Estimated by a model fitted to DFT

Formula & Symmetry & Case & Functional & Fermi-level-dependent binding energy at the host's own trapped hole's level [eV] \\
\hline
monoclinic HfO2 & P21/c & Nb on Hf's site next to interstitial Cu & surrogate HSE06 & -0.8 \\